Calculated results with some random noise added

With approximate HSE06, we obtain for a nearest-neighbor pair of a N_i interstitial and Ti substituting for Hf in monoclinic HfO2 (remark: Ti_Hf–N_i can rearrange into a lower defect) a +3/+2 level relative to the VBM of 1.6 eV.

With approximate HSE06, we obtain for La on Hf's site next to Ti on Hf's site in Hf0.5Zr0.5O2 in hafnia's polar orthorhombic form, with Hf and Zr in alternate (001) planes a transition level above valence band (0/-1) of 0.96 eV.

Calculations on the nearest-neighbour pair of Ti on the Si sublattice and a single Si vacancy in 4H-SiC with approximate HSE06 (remark: Ti_Si–v_Si(0) can rearrange into a lower defect; Ti_Si–v_Si(-1) can rearrange into a lower defect; Ti_Si–v_Si can rearrange into a lower defect) yield an energy of the 0/-1 transition above the valence band top of 1.28 eV.

Calculations on the B_Si-V_Si complex in diamond cubic Si (space group Fd-3m) with approximate HSE06 yield a 0/-1 thermodynamic level (from VBM) of 0.7 eV.

Calculations on Hf on Al's site next to interstitial O in alpha-Al2O3 (space group R-3c) with approximate HSE06 (remark: the host may rearrange around Hf_Al–O_i(-2); the host may rearrange around Hf_Al–O_i(-3); at or just beyond a band edge in HSE06) yield a transition level above valence band (-2/-3) of 8.62 eV.

Calculations on the nearest-neighbour pair of a vacancy on the N sublattice and the Ge-on-Si substitution in β-Si3N4 with approximate HSE06 yield a transition level for -1/-2 relative to the VBM of 4.76 eV.

Calculations on C on O's site next to Ga on Zr's site in monoclinic ZrO2 with approximate HSE06 (remark: the host may rearrange around C_O–Ga_Zr(+5); C_O–Ga_Zr(+5) may not be converged) yield a +5/+3 charge-state transition energy above the VBM of 2.52 eV.